These calculated values have been blurred a little, so none is exact

4H-SiC in P63mc, pair made of a substitutional vanadium impurity at the silicon site and a carbon-site vacancy | approximate HSE06 | binding energy (positive if they attract) (vanadium_Si(0) + v_C(0) → vanadium_Si–v_C(0)) 2.16 eV